Machine-learning estimates for materials that may not exist (not simulated directly).

an ML model of the study of a defect (r2SCAN+rVV10, against HSE06's band edges) run on Sb3AsO6 [Pmc21], Mg on As's site (remark: further charges may be stable) finished: formation energy of the defect with the Fermi level at mid-gap, under growth conditions that favour it = 1.0 eV